Values estimated by a neural network for possibly hypothetical materials (not first-principles results)

Mo₃Ge–Si(110) interface, with interfacial F by ML-r2SCAN meta-GGA -> interface energy -0.04 J m⁻²
hexagonal MgAl₂Se₄ (P6₃/mcm) by ML-HSE06, on the structure from r2SCAN+rVV10 -> HSE06 electronic dielectric constant 5.31
cubic ordered AlP₀.₁₂₅As₀.₈₇₅ (F4̄3m) by ML-r2SCANh -> ε(0) 9.8
Zr3MoN6 (Cmc21) by ML-r2SCAN meta-GGA -> ε(0) 25.1
cubic cobalt ferrite (Fd3̄m) by ML-HSE06 hybrid DFT -> clamped-ion dielectric permittivity ε(∞) 5.21
CoSi₂(110)/single-layer GaTe by ML-r2SCAN+rVV10 with HSE06 band edges (remark: this method failed a lab check) -> φ_Bn 0.64 eV
orthorhombic Rb₂NaAlP₂ (Ibam) by ML-r2SCAN and r2SCAN+rVV10 -> ε(0) 9.7
monoclinic Ag₄MgSi₂S₇ (Cc) by ML-r2SCAN meta-GGA -> ε_∞ (r2SCAN) 5.61
monoclinic Ag₃Ga₁₃ (Cm) by ML-r2SCAN meta-GGA -> estimated bandgap energy 0.00 eV
amorphous Ge41Si18Sb3Te25S13 by an ML model of a learned potential -> volumetric mass density 4.37 g/cm³
cubic TiNi₂Pt (Fm3̄m) by ML-r2SCAN meta-GGA -> ΔE_f -0.58 eV atom⁻¹
cubic NaCaF₃ (Pm3̄m) by ML-r2SCAN meta-GGA -> average electron effective mass 0.57 m₀